Si<sub>1−x</sub>Ge<sub>x</sub> (x = 0.5)/Si<sub>1−x</sub>Sn<sub>x</sub> (x = 0.03125) heterojunction grown on Si<sub>0.5</sub>Ge<sub>0.5</sub>(110); ML-HSE06 with spin–orbit coupling (remark: this method failed a lab check); CBO (second layer − the first layer) -0.27 eV
Li<sub>3</sub>TaF<sub>8</sub> (space group C2/c); ML-r²SCAN; bulk modulus 51.5 GPa